ML estimates for known or invented materials (not calculations)

intermetallic Ir2RhCu (space group No. 123) by ML-DFT (r2SCAN) -> spin polarisation of the current -3 %
yttrium nickel germanide (YNiGe) (space group No. 216) by ML-DFT (r2SCAN) -> total magnetic moment per atom 0.001 μB per atom
Zr(0001)–TaN-terminated Ta2N(11−21) interface by ML-r²SCAN+rVV10 -> interface spacing 2.29 Å
yttrium cobalt sulfide (YCo4S4) (space group No. 160) by ML-DFT (r2SCAN) -> 650 nm reflectance 45.7 %